Estimates, from a fitted model

# ML-estimated fundamental gap [eV]; ML-estimated rigidity modulus [GPa]; ML-estimated melting temperature T_m [K]; ML-estimated ε_∞
C8H6Te2S5.96Se0.04: 1.78 5.9 520 4.80
CaSe6Sr5: 3.67 30 2100 4.80
Cu2CdSn0.68Ge0.32S4 (I-4): 1.50 26 1200 7.3
CdCoAsS3: 1.68 22 1100 7.3
RbSe2Y: 3.23 24 1700 4.89
GdInSe5Sr2: 2.26 23 1500 6.2
B2O12S3: 7.95 29 640 2.56
AlIn3Sb4: 0.63 24 890 13.2
S14Ti3Y6: 1.04 44 1700 8.7
CoLa2MnS6: 0.89 33 1400 9.2
AlRbTe2 (I4/mcm): 2.63 11 1100 5.2
DyTa0.95Sb0.05O4: 4.94 77 2200 4.39
Ba8MnO21Si6: 3.75 38 1800 3.00
Sr15CdIn2Te12Se7: 2.16 21 1500 6.0
Ca2Fe6O11: 1.57 74 1700 5.7
InLa3O6: 4.36 48 2300 3.97
CsCu10S9Sc2: 1.34 30 1400 7.8
Ba2SrP2H4F20: 10.30 12 540 1.90
SrAlPO5: 7.44 58 1700 2.81
CsLiSe2Zn: 3.17 18 1300 4.60
Mg0.22Mn0.78SiN2: 3.73 90 1900 4.82
Be3Cs5Hg3Se13Y3: 2.24 16 1300 5.3
Cu1.6Zn1.25Sn0.98S1.6Se2.4 (I-4): 1.19 27 1200 8.1
KO6PrTi2: 3.29 90 1900 5.1